MgCeSi [P6$_{3}$/mmc] by ML-r2SCAN meta-GGA => elastic constant (C44) 48.6 GPa
ordered Hf$_{0.5}$Zr$_{2.5}$Al$_{2}$ [P4/mmm] by ML-r2SCAN meta-GGA => elastic constant (C44) 86.9 GPa
RhY$_{6}$Ge$_{2}$S$_{14}$ [P1] by ML-r2SCAN meta-GGA => elastic constant (C44) 37.1 GPa
Mg$_{6}$YBa$_{5}$ [Immm] by ML-r2SCAN meta-GGA => elastic constant (C44) 16.7 GPa
KCoI3O9 [P-6c2] by ML-r2SCAN+U => elastic constant (C44) 21.9 GPa
Ag$_{2}$CuIr$_{2}$CrTi$_{2}$ [P-4m2] by ML-r2SCAN meta-GGA => elastic constant (C44) 96.9 GPa
Rh3Ni8 [C2/m] by ML-r2SCAN meta-GGA => elastic constant (C44) 137.6 GPa
GaBa$_{3}$Sb [C2/m] by ML-r2SCAN+rVV10 => elastic constant (C44) 13.1 GPa
W$_{6}$V$_{3}$Ta$_{2}$ [C2/m] by ML-r2SCAN meta-GGA => elastic constant (C44) 99.4 GPa
Ru$_{2}$MnHf [P4/mmm] by ML-r2SCAN meta-GGA => elastic constant (C44) 114.2 GPa
Zn$_{2}$CoHf$_{3}$ [P4/mmm] by ML-r2SCAN meta-GGA => elastic constant (C44) 79.7 GPa
tricopper antimonide (Cu$_{3}$Sb) [Pm-3n] by ML-r2SCAN meta-GGA => elastic constant (C44) 27.4 GPa
RhIr$_{3}$Sr$_{2}$Si$_{4}$ [P-4m2] by ML-r2SCAN meta-GGA => elastic constant (C44) 70.3 GPa
PtNiRuV [Pmmm] by ML-r2SCAN meta-GGA => elastic constant (C44) 181.4 GPa
La$_{3}$AsTe$_{2}$ [C2/m] by ML-r2SCAN+rVV10 => elastic constant (C44) 55.7 GPa
MnSr$_{2}$O$_{3}$ [C2/c] by ML-r2SCAN+U => elastic constant (C44) 45.9 GPa